crystal; symmetry; case; method; four phonon percent of heat carrying phonons scattering
zinc orthovanadate; P21/c; at 300 K; ML-r2SCAN; 20.5
RbNaSe; Pnma; at 300 K; ML-r2SCAN+rVV10; 12.6
TbAuS2; P212121; at 300 K; ML-r2SCAN; 15.0
Ca2Pd3O8; C2/m; at 300 K; ML-r2SCAN; 3.09
NaP; P212121; at 300 K; ML-r2SCAN; 14.4
SrAlF5; C2/c; at 300 K; ML-r2SCAN; 24.9
Sr2Y2O5; C2/m; at 300 K; ML-r2SCAN; 5.06
BaK2Zn3O9; P-1; at 300 K; ML-r2SCAN; 18.4
In2AlAsS3; Cm; at 300 K; ML-r2SCAN+rVV10; 17.8
ErCrO3; Pnma; at 300 K; ML-r2SCAN+U; 7.0
La3TmS6; Cmc21; at 300 K; ML-r2SCAN+rVV10; 4.60
SbAu2AsSe4; P1; at 300 K; ML-r2SCAN+rVV10; 16.4
MgAlN2; C2/m; at 300 K; ML-r2SCAN; 3.75
La3CuSiS7; P63; at 300 K; ML-r2SCAN+rVV10; 4.85
Li2SbYO7; Imma; at 300 K; ML-r2SCAN; 15.0
Li5BiO; P21; at 300 K; ML-r2SCAN; 12.4